Machine-learning estimates, not calculations

## Pmmn Cu3Sn(100) on P63/mmc Hf(10-11)
estimated r2SCAN+rVV10 results
work of separation per unit area: 3.41 J/m²

## face-centered cubic Pd(100) grown on Co2Si-type Ni2Ge(100)
estimated r2SCAN+rVV10 results
work of separation per unit area: 3.42 J/m²

## cubic HoTe(100) grown on SiC(110) [F-43m]
estimated r2SCAN+rVV10 results
remark: this method failed a lab check: work of separation
work of separation per unit area: 1.66 J/m²

## rock salt-structured ZrC(001) covered by V(110)
estimated r2SCAN+rVV10 results
remark: this method has passed no lab check, and failed one on pairs that react
interface separation energy: 3.95 J/m²

## orthorhombic Nb2B3(010) grown on marcasite-type NiSb2(101)
estimated r2SCAN+rVV10 results
work of separation per unit area: 2.78 J/m²

## cubic LaRh2(100) grown on cubic LaMg2(100)
estimated r2SCAN+rVV10 results
work of separation per unit area: 2.96 J/m²

## hexagonal close-packed Os(10-10) grown on cubic FeRh(111)
estimated r2SCAN+rVV10 results
work of separation per unit area: 4.78 J/m²

## α-Ga(001) grown on cubic MgAu(110)
estimated r2SCAN+rVV10 results
work of separation per unit area: 1.55 J/m²

## P63/mmc BaNiO3(10-10) on R-3m RbTmS2(10-14)
estimated r2SCAN+rVV10 results
work of separation per unit area: 0.58 J/m²

## CsCl-type ErMg(111) grown on cubic K2O(111)
estimated r2SCAN+rVV10 results
remark: this method failed a lab check: work of separation
work of separation per unit area: 1.04 J/m²

## cubic V3Si(100) grown on cubic ScAuSn(110)
estimated r2SCAN+rVV10 results
remark: this method failed a lab check: work of separation
work of separation per unit area: 2.86 J/m²

## cubic HfN(100) grown on orthorhombic ScGe2(001)
estimated r2SCAN+rVV10 results
work of separation per unit area: 2.27 J/m²

## tetragonal YSi2(001) grown on cubic ScAs(100)
estimated r2SCAN+rVV10 results
work of separation per unit area: 1.15 J/m²

## Pnma Sr3GeO(001) on F-43m InAs(110)
estimated r2SCAN+rVV10 results
work of separation per unit area: 1.27 J/m²

## cubic LaSn3(100) grown on tetragonal TiAlN2(001) [rock salt (100)]
estimated r2SCAN+rVV10 results
work of separation per unit area: 1.56 J/m²

## I41md NbAs(001) on Fd-3m Ge(111)
estimated r2SCAN+rVV10 results
remark: this method failed a lab check: work of separation
work of separation per unit area: 3.2 J/m²